Estimates for ideal, clean interfaces

According to ML-r2SCAN+rVV10, P-3m1 Ag2F(01-11) on Fm-3m Au(110) has a W_sep of 1.66 J/m².

According to ML-r2SCAN+rVV10, the YF3 (001)–Pt3Sn (111) interface (remark: this method failed a lab check: a work of adhesion's change between two substrates) has a W_sep of 0.63 J/m².

According to ML-r2SCAN+rVV10, Lu2Sn2O7 (110) (Fd-3m) on top of CuI (110) (F-43m) has a W_sep of 0.43 J/m².

At the ML-r2SCAN+rVV10 level, P63mc Ru7B3(10-10) on Pm-3m YZn(100) shows a W_sep of 4.57 J/m².